ML estimates:

| compound | space group | theory | remark | maximum zone-center phonon frequency (no LO-TO splitting) [cm^-1] |
|---|---|---|---|---|
| Ru3Sb | #223 | ML-r²SCAN | without LO-TO splitting | 219 |
| CeAgRbBr6 | #163 | ML-r²SCAN+rVV10 | without LO-TO splitting | 206 |
| BeNa2SiSe4 | #15 | ML-r²SCAN | without LO-TO splitting | 546 |
| Mg5Sb8P8Pd10 | #65 | ML-r²SCAN | without LO-TO splitting | 395 |
| NbMg2Cu3O6 | #167 | ML-r²SCAN | without LO-TO splitting | 792 |
| W4Li4NaCs3O16 | #9 | ML-r²SCAN | without LO-TO splitting | 965 |
| CdGeSbAs | #24 | ML-r²SCAN+rVV10 | without LO-TO splitting | 250 |
| Mo2CaO4 | #227 | ML-r²SCAN+U | without LO-TO splitting | 607 |
| Al3InGa12Sb16 | Pmn21 | ML-r²SCAN | without LO-TO splitting | 310 |
| Ni3Sb4 | #12 | ML-r²SCAN | without LO-TO splitting | 242 |
| GaLu3H4S4O20 | #4 | ML-r²SCAN | without LO-TO splitting | 3636 |
| Ra2SiSb4 | #122 | ML-HSEsol | without LO-TO splitting | 319 |